| compound | space group | functional | predicted band gap [eV] |
|---|---|---|---|
| monoclinic Zr3GeTeSe3S4 | No. 8 | ML-vdW-DF-cx | 0.19 |